Wherever a method is named below, the value is a machine-learned estimate of what it would give, not a calculation or measurement. Some random noise has been added.

The short answer is that the estimated r2SCAN dopant segregation energy (positive if the dopant prefers the semiconductor interior to every interface site) for Au at an interstitial site at the interface between K and Si(111) (remark: an idealized interface) is -3.3 eV.
The short answer is that the estimated r2SCAN energy of segregation (dopant at the optimal interface site minus dopant in the semiconductor) for the Rh2Sn/Si(111) heterointerface hosting one In atom in place of a host Si atom (remark: an idealized interface) is -1.4 eV.
Estimated r2SCAN puts the segregation energy per atom (most stable interface position minus a position inside the semiconductor) for a substitutional Zn atom at the interface of Si(111) with an overlayer of Li (remark: an idealized interface) at about -1.61 eV.
As for the Al-on-Si substitution in the interfacial region of Ir2Si/Si(111) (remark: an idealized interface), the segregation energy (energy change on moving the dopant from inside the semiconductor to its most stable interface site) with estimated r2SCAN comes out at -1.5 eV.
